compound & symmetry & functional & result \\
\hline
Y$_{2}$MgRh & P1 & ML-r2SCAN & plasma frequency ω$_{p}$ 2.15 eV \\
RbTi5Se8 & Aem2 & ML-r2SCAN, from the Fermi surface & average plasma frequency ω$_{p}$ 1.03 eV \\